Surrogate-model predictions for materials that may not exist (not simulated directly):

Calculations on LiLa3Al3VSi4 (R-3m, rhombohedral) with ML-DFT-r2SCAN yield a logarithmic volume derivative of the magnetic moment of 0.82. With ML-r2SCAN+U and HSE06, we obtain for BaNp3O6(PO4)2 (P21/m, monoclinic) a refractive index of 1.80.